{"formula": "Ba3Sc on amorphous ZrO2", "xc": "ML-r²SCAN", "remark": "a learned potential made the glass; this method failed a lab check", "effective work function [eV]": 3.5}
{"formula": "LiYF4(112)/Rh(001) interface", "xc": "ML-r2SCAN+rVV10", "remark": "this method failed a lab check", "work of separation [J/m²]": 0.6}
{"formula": "Sr3SiO5", "sg": "Pn-3m", "xc": "ML-r2SCAN+rVV10", "predicted band gap [eV]": 3.8}
{"formula": "BaTm2NiO5", "sg": "Immm", "xc": "ML-HSE06", "electronic permittivity": 4.1}
{"formula": "Hf on an AlGaN2(000-1) substrate", "xc": "ML-r²SCAN", "interface energy [J/m²]": -2.8}
{"formula": "Zr3CO2", "sg": "I4/mmm", "xc": "ML-r²SCAN", "predicted band gap [eV]": 0.0}
{"formula": "crystalline W3ZrN4 on amorphous ZrO2", "xc": "ML-r²SCAN", "remark": "a learned potential made the glass", "unrelaxed work of separation [J/m²]": 1.6}
{"formula": "AgNbO3/KTaO3 on NdGaO3(001)", "xc": "an ML model of a dielectric-dependent hybrid + SOC", "remark": "this method failed a lab check", "electron barrier from the first layer into the second [eV]": 0.6}
{"formula": "ScRuSi2", "sg": "Pnma", "xc": "ML-r²SCAN", "predicted band gap [eV]": 0.0}
{"formula": "amorphous Mg68Cu15Ti11B6 oxide", "xc": "ML-r2SCAN+rVV10", "remark": "a learned potential made the glass", "density [g/cm³]": 3.4}
{"formula": "CsSb", "sg": "P212121", "case": "(011) surface", "xc": "ML-r2SCAN+rVV10", "surface energy [J/m²]": 0.2}
{"formula": "Ga32O47S", "sg": "C2", "xc": "ML-B3LYP", "formation energy [eV per atom]": -2.0}